Values estimated by a neural network for materials that may not exist.

La2Gd2Ge2O7S3 in I4_1/amd by ML-r2SCAN -> shear modulus G 53 GPa